Zn3Mo2O9 (P21/m), N on O's site | ML-r2SCAN with HSE06 band edges (remark: further charges may be stable) | ε(0/-) − E_v 1.56 eV
Ba₂Mg(BO₃)₂ (No. 166), silicon-on-boron substitution | ML-HSE06 (remark: further charges may be stable) | ε(0/-) − E_v 3.59 eV
CaInF5 (C2/c), Y on Ca's site | ML-HSE06 (remark: further charges may be stable) | ε(0/-) − E_v 6.34 eV
Al2Si4O11 (P-1), Cu on O's site | ML-r2SCAN+rVV10 with HSE06 band edges (remark: further charges may be stable) | ε(0/-) − E_v 4.60 eV
AgAsTeO₆ (No. 163), nitrogen-on-oxygen substitution | ML-DD-RSH-CAM (remark: further charges may be stable) | ε(0/-) − E_v 2.17 eV
LiHfSbS4 (Imma), As on Sb's site | ML-r2SCAN+rVV10 with HSE06 band edges (remark: further charges may be stable) | ε(0/-) − E_v 1.20 eV
CdS (No. 186), silver-on-cadmium substitution | ML-HSE06 (remark: further charges may be stable) | ε(0/-) − E_v 0.67 eV
CuInS₂ (No. 122), nitrogen-on-sulfur substitution | ML-r2SCAN+rVV10 with HSE06 band edges (remark: further charges may be stable) | ε(0/-) − E_v 0.39 eV